C<sub>20</sub>H<sub>34</sub>V<sub>2</sub>GaO<sub>4</sub>P<sub>2</sub>S<sub>4</sub> (P-1, triclinic) / ML-HSE06 / estimated VBM–CBM gap 3.10 eV
K<sub>2</sub>Er<sub>2</sub>B<sub>2</sub>TeO<sub>10</sub> (P2<sub>1</sub>/c, monoclinic) / ML-HSE06 (remark: 4f levels left out) / estimated VBM–CBM gap 5.07 eV
K2HgCl4 (Pbam) / ML-HSE06 / estimated VBM–CBM gap 3.71 eV
KNa<sub>11</sub>Al<sub>4</sub>F<sub>24</sub> (P1, triclinic) / ML-HSE06 / estimated VBM–CBM gap 8.85 eV